Surrogate-model predictions

| crystal | space group | system | theory | remark | result |
|---|---|---|---|---|---|
| cubic BN | - | Mg_B substitutional defect and the Ti-on-B substitution side by side | surrogate HSE06 | shallow levels aren't counted | charge transition level (-1/-2) below the conduction band minimum 0.07 eV |
| rutile SnO2 | - | extra Fe atom between lattice sites directly beside Ca on the Sn sublattice | ML-HSE06 | shallow levels aren't counted | ε(+2/+1) measured down from the conduction band edge 2.53 eV |
| rutile GeO2 | - | Lu on Ge's site next to interstitial Cl | ML-predicted HSE06 | shallow levels aren't counted | energy of the 0/-2 transition below the conduction band bottom 0.43 eV |
| beta-Si3N4 | - | first-neighbour pair formed by a single Be atom replacing Si and the C interstitial | ML-predicted HSE06 | shallow levels aren't counted | charge transition level (0/-1) below the conduction band minimum 3.13 eV |
| c-Si | - | N_i defect and an extra Ni atom between lattice sites side by side | ML-predicted HSE06 | shallow levels aren't counted | ε(0/-1) measured down from the conduction band edge 0.38 eV |
| monoclinic ZrO2 | P21/c | N_O substitutional defect in the first coordination shell of one S atom in place of a host O atom | ML-estimated HSE06 | shallow levels aren't counted | E_C − ε(+1/-1) 2.41 eV |
| α-Al2O3 | R-3c | B on Al's site next to Ga on Al's site | ML-predicted HSE06 | shallow levels aren't counted | distance of the +1/0 level below the conduction band 7.25 eV |
| wurtzite GaN | P63mc | Ca_Ga-N_i pair | estimated HSE06 | shallow levels aren't counted | depth of the +1/0 level below the CBM 2.24 eV |
| zinc-blende InP | - | interstitial C atom next to Sr occupying one In site | ML-predicted HSE06 | shallow levels aren't counted | transition level below conduction band (+1/0) 0.52 eV |
| monoclinic HfO2 | - | interstitial H atom directly beside one Fe atom in place of a host Hf atom | ML-HSE06 | shallow levels aren't counted | CBM-referenced depth of ε(0/-1) 2.83 eV |
| 4H-SiC | P63mc | O interstitial beside Bi in place of one Si atom | surrogate HSE06 | shallow levels aren't counted | transition level below conduction band (+1/-1) 1.24 eV |
| crystalline InGaZnO4, with Ga and Zn ordered in rows | - | 1NN complex of Sr on the Ga sublattice with the In monovacancy | ML-HSE06 | shallow levels aren't counted | transition level below conduction band (0/-1) 1.63 eV |
| β-Ga2O3 | C2/m | Li_i defect paired with substitutional Sr on the Ga site at nearest-neighbour distance | ML-estimated HSE06 | shallow levels aren't counted | +1/0 transition level relative to the CBM (downward) 3.56 eV |
| wurtzite ZnO | - | Cl on the O sublattice directly beside one Zn atom in an interstitial position | ML-estimated HSE06 | shallow levels aren't counted | energy of the +3/+1 transition below the conduction band bottom 0.22 eV |
| wurtzite AlN | P63mc | first-neighbour pair formed by the Mn_Al substitutional defect and the B-on-Al substitution | ML-predicted HSE06 | shallow levels aren't counted | +2/+1 transition level relative to the CBM (downward) 4.76 eV |
| bixbyite Sc2O3 | - | 1NN complex of Mn at an interstitial site with the Li_Sc substitutional defect | estimated HSE06 | shallow levels aren't counted | charge transition level (+3/+2) below the conduction band minimum 5.4 eV |